Properties predicted by machine learning:

Ga1 In4 La2 Mg1 Zn2 [C2/m] was studied in ML-r²SCAN, where its G-modulus equals 35 GPa. Within ML-r²SCAN+U, As6 Co2 O24 Pd3 Te1 [R3] is found to have a G-modulus of 55 GPa. Within ML-r²SCAN+rVV10, Cu1 S3 Sb1 [Cc] is found to have a G-modulus of 17 GPa. SrLa2CoO6 [P2/m] was studied in ML-r²SCAN+U, where its G-modulus equals 55 GPa. Within ML-r²SCAN, Co4Ni5 [I4/mmm] is found to have a G-modulus of 101 GPa. Al10 P18 Sb3 Tm5 Zn4 [I-4m2] was studied in ML-r²SCAN, where its G-modulus equals 49 GPa. Zr2ScPt [Amm2] was studied in ML-r²SCAN, where its G-modulus equals 35 GPa. Ag1 La6 Pt1 [C2/c] was studied in ML-r²SCAN, where its G-modulus equals 13 GPa. LaPIn2Se4 [P2/m] was studied in ML-r²SCAN+rVV10, where its G-modulus equals 17 GPa. In8 Mn1 Nb8 O48 Sn7 [P42nm] was studied in ML-r²SCAN, where its G-modulus equals 92 GPa. Within ML-r²SCAN, Au1 Ga4 Pt1 Y2 [Amm2] is found to have a G-modulus of 61 GPa. C8H10Cl3Ge2NO2 [P-1] was studied in ML-r²SCAN+rVV10, where its G-modulus equals 6 GPa.